Estimates, from a fitted model

Columns: ML-estimated formation enthalpy [eV/atom]; ML-estimated volume per atom [Å³]
V3Ga4 is -0.25 14.60
EuSi is -0.72 25.3
Rb3NdBr12Au2 is -1.25 35.1
Si3As5 is -0.13 20.7
Mg2Ta4TiTeO17 is -2.81 11.66
cubic Cs2RbLaCl6 [Fm-3m] is -2.45 38.9
Cs3Ca3In2Cl15 is -2.19 31.3
HoPt is -1.19 21.2
ZrPd2Se4 is -0.83 21.0
hexagonal Zr2Os [P6/mmm] is -0.42 19.64
GePb is 0.15 30.6
Li2Se2O7 is -1.27 12.64
Na2Cu3P4O14 is -2.11 11.58
orthorhombic GdO [Cmcm] is -3.13 14.81
InCl2 is -1.19 29.2
Ca0.4Mn0.6Ba2O3 is -2.76 18.16
Pr2Cr4S15 is -1.05 19.84
Na14Mo3C2O19 is -2.01 12.60
Cs3TbO3 is -2.24 25.5
NiH2SeO5 is -1.04 10.27
InHg4As3.33Br2.67 is -0.33 27.5
CsCaGdH6 is -0.54 15.96
K2P2H2O5 is -2.01 14.54
C2ZrAl is -0.61 11.79